| Formula | Theory | Result |
|---|---|---|
| InAs0.875Sb0.125/GaAs0.25Sb0.75 on Ge(001) | ML-HSE06 + spin-orbit coupling | predicted Eg(GaAs0.25Sb0.75) 0.6 eV |
| Ge/Al0.3125Ga0.6875As0.75P0.25 on GaAs(001) | ML-HSE06 + spin-orbit coupling | predicted Eg(Al0.3125Ga0.6875As0.75P0.25) 1.8 eV |